Output of a DFT surrogate for materials that may not exist (not simulated directly).

We ran ML-r²SCAN on a learned potential's paths on Coᵢ diffusion in Sr₂Co₂Al (Fdd2) (path: the easiest) and found that its diffusion energy barrier is 0.65 eV. When vacancy-mediated O self-diffusion in Dy₂O₂(CN₂) (P3̄m1) (ion charge: -2, path: the easiest) is calculated with ML-r²SCAN on a learned potential's paths, the diffusion energy barrier is 0.60 eV. We ran ML-HSE06 on a learned potential's paths on Sr migration by the interstitial mechanism in SrPb2 (P-1) (charge: 2, path: the easiest) and found that its diffusion energy barrier is 0.32 eV. We ran ML-r²SCAN on a learned potential's paths on vacancy-mediated O self-diffusion in GeThO₄ (P1̄) (ion charge: -2, path: the easiest) and found that its diffusion energy barrier is 0.60 eV. When Ba migration by the vacancy mechanism in Ba3In2O6 (I4/mmm) (charge: 2, path: the easiest) is calculated with ML-r²SCAN on a learned potential's paths, the diffusion energy barrier is 1.21 eV. We ran ML-r²SCAN on a learned potential's paths on Zn migration by the vacancy mechanism in SrMgZn11 (C2/m) (path: the easiest) and found that its diffusion energy barrier is 0.44 eV. When vacancy-mediated H self-diffusion in U₃Se₈(SeH)₂ (P1̄) (ion charge: 1, path: the easiest) is calculated with ML-r²SCAN on a learned potential's paths, the diffusion energy barrier is 0.83 eV. When Coᵢ diffusion in FeCo₃ (I4/mmm) (path: the easiest) is calculated with ML-r²SCAN on a learned potential's paths, the diffusion energy barrier is 0.23 eV. When Naᵢ diffusion in Na₂Ho₂Ga₂TeO₁₀ (P2₁/c) (ion charge: 1, path: the easiest) is calculated with ML-r²SCAN on a learned potential's paths, the diffusion energy barrier is 0.23 eV. When Ca migration by the interstitial mechanism in Sr2CaMoN4 (Fddd) (charge: 2, path: the easiest) is calculated with ML-r²SCAN on a learned potential's paths, the diffusion energy barrier is 0.68 eV. We ran ML-HSE06 on a learned potential's paths on Tiᵢ diffusion in Ag₂Ti₄O₉ (P3̄c1) (ion charge: 2, path: the easiest) and found that its diffusion energy barrier is 1.94 eV. When vacancy-mediated Pb self-diffusion in LiLu₂Cu₂HPb₂S₇ (Cmcm) (ion charge: 2, path: the easiest) is calculated with ML-r²SCAN+rVV10 on a learned potential's paths, the diffusion energy barrier is 1.47 eV.